Approximate values from a learned model for possibly hypothetical materials.

Bi2 Se6 Te1 (R-3m, rhombohedral), Se vacancy defect (Vac(Se)) by ML-r²SCAN+rVV10 with HSE06 band edges (remark: further charges may be stable) → (+1/0) donor level above the valence band 0.46 eV
(10-12) ordered BiTe0.25S0.75 surface (P63/mmc, hexagonal) by ML-DFT-r2SCAN → surface energy σ 0.28 J/m^2
(0001) C6 Nd1 Si1 surface (P6/mmm, hexagonal) by ML-r²SCAN+rVV10 → surface energy σ 0.25 J/m^2
Ga (Fm-3m), dilute As solute by ML-DFT-r2SCAN → solution energy relative to the elemental solute 0.55 eV
single-layer platinum diselenide in contact with antimony(0001) by ML-r²SCAN+rVV10 with HSE06 band edges (remark: this method failed a lab check) → electron injection barrier 0.41 eV
Na2SnF6 (P42/mnm) by ML-DFT-r2SCAN → effective mass (holes) 8.9 m0
(231) Pd1 Te4 Y5 surface (I4/m, tetragonal) by ML-DFT-PBEsol → workfunction 3.22 eV
Au6 K1 (C2/c, monoclinic) by ML-r²SCAN+rVV10 → unscreened plasma frequency 5.01 eV